All results below come from a machine-learned surrogate that estimates what the named method would give; none is a calculation or measurement. Some random noise has been added.

The ML-estimated r2SCAN interfacial segregation energy (energy at the preferred interface site, taking the semiconductor interior as zero) for interstitial Pd at the ScRh (relaxed from COD 2310892)/SiGe(110) interface (remark: an idealized interface) is -1.17 eV.
As for PtGe2 (CaCl2 type) on Ge(111) with Sb on a host lattice site at the interface (remark: an idealized interface), the segregation energy (negative when the best interface site is more stable than a site inside the semiconductor) with ML-estimated r2SCAN comes out at -0.99 eV.
Modelling N on a host lattice site at an interface site in the YIr/Si(001) stack (remark: an idealized interface) with ML-estimated r2SCAN, one finds that the segregation energy (minimum dopant energy over interface sites minus its energy within the semiconductor) is -2.1 eV.
For the Be_Si substitutional defect at the junction of Er2Pt and Si(001) (remark: an idealized interface), the ML-estimated r2SCAN segregation energy per dopant atom is -1.4 eV.
In ML-estimated r2SCAN, the interfacial segregation energy (energy at the preferred interface site, taking the semiconductor interior as zero) associated with the Ga-on-Si substitution located at the Si(001)/Ti2In5 boundary (remark: an idealized interface) is -0.87 eV.
Checked the ML-estimated r2SCAN dopant segregation energy for Mn at an interstitial site at the Si3Ge(001) face beneath a layer of amorphous Ta0.8B0.2O2.3 (remark: an idealized interface; a learned potential made the glass) and got -0.4 eV.
Using ML-estimated r2SCAN, we find that the segregation energy (negative when the best interface site is more stable than a site inside the semiconductor) for a single In atom replacing Si placed at the IrSi-on-Si(110) interface (remark: an idealized interface) is -1.67 eV.
The ML-estimated r2SCAN interface segregation energy (referenced to the dopant inside the semiconductor, negative if the best interface site attracts it) for Ir (fcc) on Ge(001) with a single As atom replacing Ge at the interface (remark: an idealized interface) is -1.29 eV.
Result for Se on a host lattice site located at the Si(111)/Fe3Si boundary (remark: an idealized interface), ML-estimated r2SCAN level, interfacial segregation energy (energy at the preferred interface site, taking the semiconductor interior as zero): -2.0 eV.
